These calculated values have been blurred a little, so none is exact.

Density functional theory with approximate r2SCAN puts the migration energy (Em) for three-dimensional transport for Br hopping between interstitial positions in zinc blende boron nitride (q=+1) at about 5.75 eV.
Approximate r2SCAN predicts the migration energy (Em) for three-dimensional transport for Ti hopping between interstitial positions in zinc blende boron nitride (q=+2) to be 1.1 eV.
Result for diffusion of the C_Si-V_Si complex in diamond-cubic silicon (q=0, unpaired electrons: 2) (remark: If the spin changes on the way, to 0 unpaired electrons, the barrier in r2SCAN could be as low as 2.46 eV; If the spin changes on the way, to 0 unpaired electrons, the barrier in HSE06 could be as low as 2.37 eV), approximate r2SCAN level, migration energy (Em) for three-dimensional transport: about 2.48 eV.
According to approximate r2SCAN, the migration energy barrier Em parallel to the (0 0 1) plane for diffusion of the Mn_Ta-V_Ta complex in WC-type tantalum nitride equals 3.30 eV.
Approximate r2SCAN puts the migration energy (Em) for three-dimensional transport for In migration by the vacancy mechanism in Si (Fd-3m, diamond-cubic, on Si's site, paired with a vacancy of Si, charge -1) (remark: In r2SCAN, at the lowest form, the triplet lies only +0.02 eV from the closed shell before it relaxes, and it has a path only in the smaller cell) at 1.97 eV.
According to approximate HSE06, the migration energy (Em) for three-dimensional transport for W hopping between interstitial positions in zinc blende aluminum arsenide (q=0) (remark: At the highest saddle the closed shell isn't the lowest electronic state; If the spin changes on the way, to 2 unpaired electrons, the barrier in r2SCAN could be as low as 2.65 eV) equals 2.58 eV.
The migration energy barrier Em parallel to the (1 0 0) plane that approximate HSE06 assigns to Si hopping between interstitial positions in monoclinic zirconia (q=+4) is 2.6 eV.
Using approximate r2SCAN, we find that the migration energy barrier Em parallel to the (0 0 1) plane for Pd migration by the interstitial mechanism in ZnO (P63mc, wurtzite, charge +1, unpaired electrons: 1) is about 0.6 eV.
